These notes report only estimates from a machine-learned model of what the named methods would give, not calculations or measurements. Some random noise has been added.

Turning to the RhSi/SiGe(110) interface with In at a site normally held by Si (remark: an idealized interface), the ML-r2SCAN solute segregation energy (energy with the dopant at its preferred interface site less that with it in the semiconductor) amounts to about -1.3 eV.
In the case of one Ta atom in an interstitial position where PtSn$_{2}$ meets Si(100) (remark: an idealized interface), the segregation energy per atom (most stable interface position minus a position inside the semiconductor) from ML-r2SCAN is about -1.63 eV.
Result for the In/Si(110) heterointerface hosting an extra Pt atom between lattice sites (remark: an idealized interface), ML-r2SCAN level, segregation energy (energy change on moving the dopant from inside the semiconductor to its most stable interface site): about -2.7 eV.
The value we adopt for the ML-r2SCAN segregation energy (energy change on moving the dopant from inside the semiconductor to its most stable interface site) of an interface between Hf and Si(100) containing one In atom in place of a host Si atom (remark: an idealized interface) is -1.3 eV.
The bulk-to-interface transfer energy (dopant energy at the best interface site minus that in the semiconductor) obtained with ML-r2SCAN for C at a site normally held by Ge at an interface site in the Tl/Ge(100) stack (remark: an idealized interface) is about -0.2 eV.
Modelling a single Al interstitial placed at the PtGe$_{2}$ (CaCl2 type)-on-Ge(100) interface (remark: an idealized interface) with ML-r2SCAN, one finds that the dopant segregation energy is -3.4 eV.
The interface segregation energy (referenced to the dopant inside the semiconductor, negative if the best interface site attracts it) that ML-r2SCAN assigns to interstitial S at an interface site in the Mg/Si(111) stack (remark: an idealized interface) is -5.0 eV.
When the FeGe/Ge(110) heterointerface hosting a single Ta interstitial (remark: an idealized interface) is treated with ML-r2SCAN, the segregation energy (final minus initial energy as the dopant leaves the semiconductor interior for the best interface site) is about -3.8 eV.
In the case of Zr$_{5}$Ge$_{3}$ on SiGe(110) with Sb on a host lattice site at the interface (remark: an idealized interface), the dopant segregation energy (positive if the dopant prefers the semiconductor interior to every interface site) from ML-r2SCAN is -0.85 eV.
The ML-r2SCAN number for the segregation energy (energy change on moving the dopant from inside the semiconductor to its most stable interface site) of As substituting for Si sitting between the Pt$_{3}$Si (cementite type) film and the SiGe(100) surface (remark: an idealized interface) is -1.1 eV.
If you need the segregation energy (negative when the best interface site is more stable than a site inside the semiconductor) for the As_Si substitutional defect where a-Dy$_{0.6}$Hf$_{0.4}$O$_{1.7}$ meets SiGe$_{3}$(001) (remark: an idealized interface; a learned potential made the glass), ML-r2SCAN gives -0.8 eV.
Estimated interfacial segregation energy for Te on a host lattice site at the boundary between Si(110) and a film of ZrVSi (relaxed from COD 9008332) (remark: an idealized interface) (ML-r2SCAN): -2.13 eV.
For one Ga atom in place of a host Ge atom at the junction of V$_{3}$Ge (relaxed from COD 1538974) and Ge(110) (remark: an idealized interface), ML-r2SCAN gives the segregation energy (best interface site versus semiconductor bulk, negative values favour pile-up) as about -0.67 eV.
This section concerns B substituting for Si at the interface between a-Ba$_{0.8}$La$_{0.2}$O$_{1.1}$ and Si(100) (remark: an idealized interface; a learned potential made the glass), whose solute segregation energy (energy with the dopant at its preferred interface site less that with it in the semiconductor) in ML-r2SCAN is about -0.8 eV.
